Estimated by a model fitted to DFT

ML-estimated r2SCAN gives the interstitial Ga atom in the +1 charge state in zircon, ZrSiO4 a migration barrier of 0.21 eV. ML-estimated r2SCAN gives the interstitial Ge atom [-2] in rhombohedral LaAlO3 a long-range migration barrier of 1.18 eV. surrogate r2SCAN predicts that Te on the N site paired with a N vacancy with charge 0 in Si3N4 (β-phase) has a migration barrier of 5.07 eV. ML-estimated r2SCAN predicts that migration of interstitial S in LiTaO3 (R3c) (rhombohedral, charge +2) has an energy barrier for diffusion (excluding formation) of 1.17 eV. estimated r2SCAN gives the +1 state of Au atom at an interstitial site in ZnSe (F-43m) (zinc-blende) an activation energy for migration of 0.49 eV. ML-predicted r2SCAN predicts that interstitial Ta atoms, q = +2 in Hf0.5Zr0.5O2 in hafnia's polar orthorhombic form, with Hf and Zr in alternate (001) planes has a migration barrier of 2.27 eV. ML-HSE06 gives the interstitial Ge atom [0] in bulk 2H-WS2 an energy barrier for diffusion (excluding formation) of 1.05 eV. estimated r2SCAN gives mobile interstitial B in the 0 charge state in Si2N2O (Cmc21) (orthorhombic) a diffusion barrier of 0.97 eV. ML-r2SCAN gives Cd_i carrying total charge +2 in Y3Al5O12 (Ia-3d) (garnet) a hopping barrier for long-range diffusion of 0.64 eV. ML-predicted r2SCAN gives Mo migration by the vacancy mechanism in TiO2 (I41/amd) (anatase, on Ti's site, paired with a vacancy of Ti, charge -2) a long-range migration barrier of 2.66 eV. estimated r2SCAN gives Te_Ru–V_Ru pair in Ru (P63/mmc) (hcp) a migration barrier of 2.49 eV. surrogate r2SCAN gives the interstitial Bi atom carrying total charge +3 in ZnO (wurtzite) a kinetic barrier to long-range diffusion of 1.12 eV. ML-r2SCAN predicts that substitutional Bi on the Ti sublattice diffusing with a Ti vacancy in TiN (Fm-3m) (rock-salt) has an energy barrier for diffusion (excluding formation) of 4.14 eV. ML-estimated HSE06 predicts that Zr atom at an interstitial site carrying total charge +2 in cuprite Cu2O has an energy barrier for diffusion (excluding formation) of 0.68 eV. estimated HSE06 gives the W interstitial carrying total charge 0 in GaAs (zinc-blende) an energy barrier for diffusion (excluding formation) of 1.38 eV. surrogate r2SCAN predicts that Ge migration by the interstitial mechanism in AlAs (F-43m) (zinc-blende, charge +2) has a migration enthalpy of 1.23 eV. ML-estimated r2SCAN predicts that B migration by the interstitial mechanism in Ga2O3 (C2/m) (β-phase, charge +1) has a migration barrier of 1.26 eV. ML-predicted r2SCAN gives Br substituting O and migrating via a O vacancy carrying total charge +1 in polar orthorhombic HfO2 a migration enthalpy of 2.87 eV. ML-estimated r2SCAN predicts that La_C–V_C pair in TiC (rock-salt) has a diffusion barrier of 5.35 eV. estimated r2SCAN gives vacancy-mediated C diffusion in Si (Fd-3m) (diamond-cubic, on Si's site, paired with a vacancy of Si, charge 0) a long-range migration barrier of 2.68 eV. estimated r2SCAN gives I migration by the interstitial mechanism in C (Fd-3m) (diamond-cubic, charge -1) a hopping barrier for long-range diffusion of 5.96 eV. ML-predicted r2SCAN gives the interstitial S atom with charge -2 in rock-salt MgO a migration energy of 1.89 eV. ML-predicted r2SCAN predicts that Fe_N–V_N pair in ZrN (rock-salt) has a migration barrier of 3.83 eV. ML-r2SCAN gives the interstitial F atom with charge +1 in WSe2 (bulk 2H) a migration barrier of 1.37 eV.